{"compound": "monoclinic WO5P", "space_group": "P21, no. 4", "system": "N_O defect, at the defect's most favorable μ limit", "method": "ML-r2SCAN with HSE06 band edges", "remark": "further charges may be stable", "defect formation energy at mid-gap [eV]": 1.91}
{"compound": "tetragonal copper zinc aluminum telluride (CuZn2AlTe4)", "space_group": "I-42m, no. 121", "system": "vanadium-for-Al substitution", "method": "an ML model of the study of a defect (r2SCAN, against HSE06's band edges)", "remark": "further charges may be stable", "defect formation energy at mid-gap under the most favorable growth conditions [eV]": 0.80}
{"compound": "tetragonal ordered AlAs0.5P0.5", "space_group": "P-4m2, no. 115", "system": "Si_Al defect, at the defect's most favorable μ limit", "method": "ML-r2SCAN with HSE06 band edges", "remark": "further charges may be stable", "defect formation energy at mid-gap [eV]": 0.02}
{"compound": "orthorhombic cadmium zinc selenide (Cd2ZnSe3)", "space_group": "Cmc21, no. 36", "system": "V_Cd defect, at the defect's most favorable μ limit", "method": "ML-r2SCAN+rVV10 with HSE06 band edges", "remark": "further charges may be stable", "defect formation energy at mid-gap [eV]": 1.55}
{"compound": "MnCr2HfS6", "space_group": "R3", "system": "S vacancy, in the growth that favours it most", "method": "ML-r2SCAN with HSE06 band edges", "remark": "further charges may be stable", "defect formation energy at mid-gap [eV]": 1.80}
{"compound": "tetragonal Ac4CaB4Te2Se11", "space_group": "I-42d, no. 122", "system": "Se_Te defect, at the defect's most favorable μ limit", "method": "ML-r2SCAN+rVV10 with HSE06 band edges", "remark": "further charges may be stable", "defect formation energy at mid-gap [eV]": -0.09}
{"compound": "hexagonal MgSe (magnesium selenide)", "space_group": "P63/mmc, no. 194", "system": "Li_Mg defect", "method": "an ML model of the study of a defect (r2SCAN+rVV10, against HSE06's band edges)", "remark": "further charges may be stable", "defect formation energy at mid-gap under the most favorable growth conditions [eV]": -0.30}
{"compound": "orthorhombic B2AsP", "space_group": "Pna21, no. 33", "system": "Al_i defect", "method": "an ML model of the study of a defect (r2SCAN, against HSE06's band edges)", "remark": "further charges may be stable", "defect formation energy at mid-gap under the most favorable growth conditions [eV]": 6.51}
{"compound": "tetragonal AlLiSi2As4", "space_group": "P-42c, no. 112", "system": "V_As defect, at the defect's most favorable μ limit", "method": "ML-r2SCAN+rVV10 with HSE06 band edges", "remark": "further charges may be stable", "defect formation energy at mid-gap [eV]": 2.52}
{"compound": "tetragonal Cu3PSe2S2", "space_group": "P-421m, no. 113", "system": "V_Cu defect, at the defect's most favorable μ limit", "method": "ML-r2SCAN with HSE06 band edges", "remark": "further charges may be stable", "defect formation energy at mid-gap [eV]": -0.26}
{"compound": "Hf3SnO8", "space_group": "P2", "system": "V on Sn's site, in the growth that favours it most", "method": "ML-r2SCAN with HSE06 band edges", "remark": "further charges may be stable", "defect formation energy at mid-gap [eV]": 0.42}
{"compound": "monoclinic potassium actinium tin sulfide (KAcSnS4)", "space_group": "P21/m, no. 11", "system": "S_Ac defect, at the defect's most favorable μ limit", "method": "ML-r2SCAN with HSE06 band edges", "remark": "further charges may be stable", "defect formation energy at mid-gap [eV]": 1.48}
{"compound": "orthorhombic copper gallium zirconium selenide (CuGaZrSe3)", "space_group": "Cmcm, no. 63", "system": "V_Ga defect, at the defect's most favorable μ limit", "method": "ML-r2SCAN with HSE06 band edges", "remark": "further charges may be stable", "defect formation energy at mid-gap [eV]": -0.14}
{"compound": "tetragonal Zn2OS", "space_group": "I-42d, no. 122", "system": "Na_i defect, at the defect's most favorable μ limit", "method": "ML-r2SCAN with HSE06 band edges", "remark": "further charges may be stable", "defect formation energy at mid-gap [eV]": 1.21}
{"compound": "FeCrTeO6", "space_group": "P42nm", "system": "F on Te's site", "method": "an ML model of the study of a defect (r2SCAN, against HSE06's band edges)", "remark": "further charges may be stable", "defect formation energy at mid-gap under the most favorable growth conditions [eV]": 6.52}
{"compound": "cubic CoP3 (cobalt triphosphide)", "space_group": "Im-3, no. 204", "system": "H_i defect, at the defect's most favorable μ limit", "method": "ML-r2SCAN with HSE06 band edges", "remark": "further charges may be stable", "defect formation energy at mid-gap [eV]": 1.68}
{"compound": "tetragonal Li2SrGeO4 (lithium strontium germanate)", "space_group": "I-42m, no. 121", "system": "Ge_Li defect, at the defect's most favorable μ limit", "method": "ML-r2SCAN with HSE06 band edges", "remark": "further charges may be stable", "defect formation energy at mid-gap [eV]": 2.30}
{"compound": "tetragonal ordered Cd0.5Zn0.5Te", "space_group": "I-42d, no. 122", "system": "Li_Zn defect", "method": "an ML model of the study of a defect (r2SCAN+rVV10, against HSE06's band edges)", "remark": "further charges may be stable", "defect formation energy at mid-gap under the most favorable growth conditions [eV]": -0.02}
{"compound": "monoclinic InLaGeS4", "space_group": "P21, no. 4", "system": "P_S defect, at the defect's most favorable μ limit", "method": "ML-r2SCAN+rVV10 with HSE06 band edges", "remark": "further charges may be stable", "defect formation energy at mid-gap [eV]": 0.92}
{"compound": "triclinic Fe17O21N3", "space_group": "P1, no. 1", "system": "V_Fe defect, at the defect's most favorable μ limit", "method": "ML-r2SCAN with HSE06 band edges", "remark": "further charges may be stable", "defect formation energy at mid-gap [eV]": 2.54}
{"compound": "cubic ordered In0.75Ga0.25Sb", "space_group": "P-43m, no. 215", "system": "Bi_In defect", "method": "an ML model of the study of a defect (r2SCAN, against HSE06's band edges)", "remark": "further charges may be stable", "defect formation energy at mid-gap under the most favorable growth conditions [eV]": 0.88}
{"compound": "Mg3Se2S", "space_group": "Cc", "system": "N on S's site, in the growth that favours it most", "method": "ML-r2SCAN+rVV10 with HSE06 band edges", "remark": "further charges may be stable", "defect formation energy at mid-gap [eV]": 1.38}
{"compound": "monoclinic In2Rb2Te3As2O9F8", "space_group": "Cm, no. 8", "system": "F_O defect, at the defect's most favorable μ limit", "method": "ML-r2SCAN with HSE06 band edges", "remark": "further charges may be stable", "defect formation energy at mid-gap [eV]": 0.62}
{"compound": "monoclinic lanthanum tin phosphide (LaSnP3)", "space_group": "P21/c, no. 14", "system": "V_La defect, at the defect's most favorable μ limit", "method": "ML-r2SCAN with HSE06 band edges", "remark": "further charges may be stable", "defect formation energy at mid-gap [eV]": 2.48}
{"compound": "hexagonal LaAs (lanthanum arsenide)", "space_group": "P63mc, no. 186", "system": "O_As defect, at the defect's most favorable μ limit", "method": "ML-r2SCAN+rVV10 with HSE06 band edges", "remark": "further charges may be stable", "defect formation energy at mid-gap [eV]": 0.77}
{"compound": "tetragonal CuInSe2 (copper indium diselenide)", "space_group": "I-42d, no. 122", "system": "H_i defect", "method": "an ML model of the study of a defect (r2SCAN, against HSE06's band edges)", "remark": "further charges may be stable", "defect formation energy at mid-gap under the most favorable growth conditions [eV]": 1.47}
{"compound": "monoclinic Na2AsS3", "space_group": "C2/m, no. 12", "system": "Y_Na defect, at the defect's most favorable μ limit", "method": "ML-r2SCAN with HSE06 band edges", "remark": "further charges may be stable", "defect formation energy at mid-gap [eV]": 1.57}
{"compound": "tetragonal ordered Rb3Nb0.5Ta0.5Te4", "space_group": "P-42m, no. 111", "system": "Nb_Ta defect, at the defect's most favorable μ limit", "method": "ML-r2SCAN+rVV10 with HSE06 band edges", "remark": "further charges may be stable", "defect formation energy at mid-gap [eV]": -0.05}
{"compound": "PtS", "space_group": "P42/m", "system": "interstitial Br", "method": "an ML model of the study of a defect (r2SCAN, against HSE06's band edges)", "remark": "further charges may be stable", "defect formation energy at mid-gap under the most favorable growth conditions [eV]": 4.46}
{"compound": "triclinic samarium mercury tungsten oxide (SmHgW2O8)", "space_group": "P-1, no. 2", "system": "Br_i defect", "method": "an ML model of the study of a defect (r2SCAN+rVV10, against HSE06's band edges, with one trapped carrier's self-interaction removed)", "remark": "further charges may be stable", "defect formation energy at mid-gap under the most favorable growth conditions [eV]": 2.24}
{"compound": "rhombohedral ordered CaGa0.75Al1.25O4", "space_group": "R32, no. 155", "system": "Li_i defect", "method": "an ML model of the study of a defect (r2SCAN, against HSE06's band edges)", "remark": "further charges may be stable", "defect formation energy at mid-gap under the most favorable growth conditions [eV]": -0.32}
{"compound": "Mg4Nb2O9", "space_group": "P-3c1", "system": "Mg vacancy, in the growth that favours it most", "method": "ML-r2SCAN with HSE06 band edges", "remark": "further charges may be stable", "defect formation energy at mid-gap [eV]": 1.70}